Values estimated by a neural network for real and hypothetical materials (not first-principles results):

Calculations on CoVMgSrF8 (P1) with ML-HSE yield a high-frequency dielectric constant of 2.2. With ML-r²SCAN+U and HSE06, we obtain for CrSrF4 (I4/mcm) a high-frequency dielectric constant of 2.2. Calculations on Al2Ga2GeO8 (C2/m) with ML-HSE yield a high-frequency dielectric constant of 3.2. Calculations on Al19CrO30 (P1) with ML-HSE yield a high-frequency dielectric constant of 3.1. With ML-r²SCAN, we obtain for CsPrSiS4 (P21) an ion-clamped dielectric constant (r²SCAN) of 4.2. With ML-r²SCAN, we obtain for Zn9BeMg2Po4O8 (I-42m) a high-frequency dielectric constant of 6.9. With ML-r²SCAN, we obtain for Be3GePN5 (Pna2_1) a high-frequency dielectric constant of 4.5. Calculations on C15H12MoN2O6 (P-1) with ML-PBE0 yield a high-frequency dielectric constant of 3.0. Calculations on GaInBaSeS3 (P-1) with ML-HSE yield a high-frequency dielectric constant of 5.0. Calculations on ZrZnCa2S5 (Cmc2_1) with ML-r²SCAN yield a high-frequency dielectric constant of 6.5. Calculations on CeUReRhO9 (Pc) with ML-HSE yield a high-frequency dielectric constant of 7.3. With ML-r²SCAN, we obtain for RhLi3H4 (Cmcm) an ion-clamped dielectric constant (r²SCAN) of 12. With ML-HSE, we obtain for Tl4Nb2S11 (P-1) a high-frequency dielectric constant of 6.8. Calculations on GaNiY2O6 (P2_1/c) with ML-r²SCAN+U and HSE06 yield a high-frequency dielectric constant of 5.1. With ML-r²SCANh, we obtain for W2BiCsO8 (C2/m) a high-frequency dielectric constant of 4.0. With ML-r²SCAN and r²SCAN+rVV10, we obtain for C8H7KO2S (P-4m2) a high-frequency dielectric constant of 2.8. With ML-HSE, we obtain for K5VO5 (C2/m) a high-frequency dielectric constant of 2.7. With ML-r²SCAN and r²SCAN+rVV10, we obtain for In2Tm3Na5S10 (R-3m) a high-frequency dielectric constant of 5.1. With ML-HSE, we obtain for Cu2KBS3 (Cc) a high-frequency dielectric constant of 4.5. Calculations on ULi3F6 (P4/nmm) with ML-r²SCAN+U and HSE06 yield a high-frequency dielectric constant of 2.3. With ML-r²SCANh, we obtain for Ca15NaGe3AsP14 (P-1) a high-frequency dielectric constant of 7.6. With ML-r²SCAN, we obtain for MoGaLaO6 (P2_1/m) an ion-clamped dielectric constant (r²SCAN) of 4.6. With ML-r²SCAN, we obtain for Zn4ZrSi2B2O13 (Fdd2) an ion-clamped dielectric constant (r²SCAN) of 3.4. With ML-r²SCAN and r²SCAN+rVV10, we obtain for SbPXeF16 (Cmme) a high-frequency dielectric constant of 2.0. Calculations on AlOF (P21/c) with ML-HSE yield a high-frequency dielectric constant of 2.3. Calculations on KDyTe2 (R-3m) with ML-HSEsol yield a high-frequency dielectric constant of 5.8. Calculations on SnAg2Zn2SeS6 (Pmn2_1) with ML-HSE yield a high-frequency dielectric constant of 6.4. Calculations on BeCsB3O6 (Pna2_1) with ML-r²SCAN yield a high-frequency dielectric constant of 2.4. With ML-HSE, we obtain for HfNiGe2O7 (P1) a high-frequency dielectric constant of 3.7. With ML-r²SCAN, we obtain for FrZn4B3O9 (P2/c) an ion-clamped dielectric constant (r²SCAN) of 2.9. Calculations on MnSr2As2 (Cmc2_1) with ML-HSE yield a high-frequency dielectric constant of 7.9. Calculations on Zn3MgS3O (I-4) with ML-r²SCAN yield a high-frequency dielectric constant of 4.8.